Neural-network predictions for materials that may not exist (not first-principles results):

film of Pt3Sn on InAlP2(001)
functional: ML-r2SCAN with HSE06 band edges
remark: this method failed a lab check
Schottky barrier Φn: 1.17 eV

Ag2Cr2O7 in R32
functional: ML-DFT (r2SCAN)
formation enthalpy: -1.33 eV per atom

ZrMo2O8 in C2/c
functional: ML-DFT (r2SCAN)
clamped-ion permittivity ε∞ computed with the r2SCAN functional: 4.53

SrTi0.25Ge0.75O3/LaScO3 on NdScO3(001)
functional: an ML model of a dielectric-dependent hybrid + SOC
remark: this method failed a lab check
ΔEv (SrTi0.25Ge0.75O3 relative to LaScO3): 0.23 eV

Ge2Au4GaSi3 in P-4m2
functional: ML-DFT (r2SCAN)
ωp: 5.15 eV

Sr9Ni7O21 in R-3c
functional: ML-r2SCAN+U and HSE06
εs: 15.0

Ba0.5Sr0.5TiO3/NaTaO3 on LaAl0.75Y0.25O3(001)
functional: an ML model of a dielectric-dependent hybrid + SOC
remark: this method failed a lab check
ΔEv (Ba0.5Sr0.5TiO3 relative to NaTaO3): 0.73 eV

MoMn in P21/m
functional: ML-DFT (PBEsol)
formation enthalpy: 0.08 eV per atom